ML-HSE06 predicts that an I dopant on a Cd site (I_Cd) in CdSbS₂Cl [#62] (remark: further charges may be stable) has an ε(1+/0) − Ev of 1.48 eV.

ML-r²SCAN predicts that CdSe (101̄0) covered by RhGa has a specific interfacial energy of 0.97 J m-2.

ML-HSE06 predicts that InY₃Te₆ [#146] has an estimated band gap of 1.05 eV.

ML-r2SCAN+rVV10 gives melt-quenched amorphous Ta₀.₄₄Nb₀.₄₂Hf₀.₁₄O₂.₄₃ (remark: a learned potential made the glass) an E of 82 GPa.